Y3Te2S (P-3m1) by ML-DFT (r2SCAN) → intrinsic resistivity at 300 K 69 uOhm cm
Tb5GeSi2 (Cmcm) by ML-DFT (r2SCAN) → intrinsic resistivity at 300 K 143 uOhm cm
cubic YPdH₃ (Pm3̄m, No. 221) by ML-DFT (r2SCAN) → intrinsic resistivity at 300 K 11.0 uOhm cm
trigonal Ir₂Ag₃Zn (P3, No. 143) by ML-DFT (PBEsol) → intrinsic resistivity at 300 K 12.8 uOhm cm
hexagonal Sc₂RuGa₃ (P6₃/mmc, No. 194) by ML-DFT (r2SCAN) → intrinsic resistivity at 300 K 61 uOhm cm
triclinic Mg₁₇Ga₂Cu₆Au₁₄ (P1̄, No. 2) by ML-DFT (r2SCAN) → intrinsic resistivity at 300 K 10.4 uOhm cm
hexagonal Ti₃Ni₂Zn₃ (P6̄2m, No. 189) by ML-DFT (r2SCAN) → intrinsic resistivity at 300 K 54 uOhm cm
tetragonal InBi₁₅Pd₈ (I4/mmm, No. 139) by ML-DFT (r2SCAN) → intrinsic resistivity at 300 K 44.7 uOhm cm
monoclinic InBiSbAs (C2/m, No. 12) by ML-PBEsol with spin–orbit coupling → intrinsic resistivity at 300 K 54 uOhm cm
Mn3B2Pd2Rh6 (Ibca) by ML-DFT (r2SCAN) → intrinsic resistivity at 300 K 39.1 uOhm cm
Si3Pb (Fm-3m) by ML-PBEsol with spin–orbit coupling → intrinsic resistivity at 300 K 20.2 uOhm cm
tetragonal CaMo₂Si₂C (P4/mmm, No. 123) by ML-DFT (PBEsol) → intrinsic resistivity at 300 K 43.7 uOhm cm
tetragonal Sc₄NbC₄ (I4/m, No. 87) by ML-DFT (r2SCAN) → intrinsic resistivity at 300 K 63 uOhm cm
PCuPd4 (Cmcm) by ML-DFT (r2SCAN) → intrinsic resistivity at 300 K 17.4 uOhm cm
hexagonal CaPtSb (P6₃mc, No. 186) by ML-DFT (r2SCAN) → intrinsic resistivity at 300 K 40.8 uOhm cm
Re9Ru3W4C8 (P63/mmc) by ML-DFT (r2SCAN) → intrinsic resistivity at 300 K 25.1 uOhm cm
orthorhombic Sm₂Ni₄Ga₃ (Cmce, No. 64) by ML-DFT (r2SCAN) → intrinsic resistivity at 300 K 79 uOhm cm
hexagonal Mg₂SiN (P6₃/mmc, No. 194) by ML-DFT (PBEsol) → intrinsic resistivity at 300 K 22.1 uOhm cm
K2Ir3 (Immm) by ML-DFT (r2SCAN) → intrinsic resistivity at 300 K 18.8 uOhm cm
Ti2V3Zn (P63/mmc) by ML-DFT (r2SCAN) → intrinsic resistivity at 300 K 105 uOhm cm
orthorhombic LuGe₂ (Imma, No. 74) by ML-DFT (r2SCAN) → intrinsic resistivity at 300 K 28.8 uOhm cm
cubic Ti₈OAs₇ (Fm3̄m, No. 225) by ML-DFT (r2SCAN) → intrinsic resistivity at 300 K 93 uOhm cm
orthorhombic Co₄Sn₂IrPt₄Rh (Fmmm, No. 69) by ML-DFT (r2SCAN) → intrinsic resistivity at 300 K 23.3 uOhm cm
trigonal Rb₈SnTe (P3m1, No. 156) by ML-DFT (r2SCAN) → intrinsic resistivity at 300 K 25.0 uOhm cm
tetragonal Tb₂MgSn₂ (P4/mbm, No. 127) by ML-DFT (r2SCAN) → intrinsic resistivity at 300 K 38.1 uOhm cm
tetragonal Ba₂PdIn₄Ga₃ (P4̄m2, No. 115) by ML-DFT (r2SCAN) → intrinsic resistivity at 300 K 36.5 uOhm cm
rhombohedral Pt₃In₂Se₂ (R3̄m, No. 166) by ML-DFT (r2SCAN) → intrinsic resistivity at 300 K 49 uOhm cm
orthorhombic V₄GaC₂ (Cmcm, No. 63) by ML-DFT (r2SCAN) → intrinsic resistivity at 300 K 48 uOhm cm
monoclinic Sc₂OsSi₂ (C2/m, No. 12) by ML-DFT (r2SCAN) → intrinsic resistivity at 300 K 124 uOhm cm
trigonal Mg₃TiZn₈ (P3m1, No. 156) by ML-DFT (r2SCAN) → intrinsic resistivity at 300 K 32.0 uOhm cm
CoPd2 (Fm-3m) by ML-PBEsol with spin–orbit coupling → intrinsic resistivity at 300 K 3.68 uOhm cm
Hf3Al2 (P42/mnm) by ML-DFT (r2SCAN) → intrinsic resistivity at 300 K 121 uOhm cm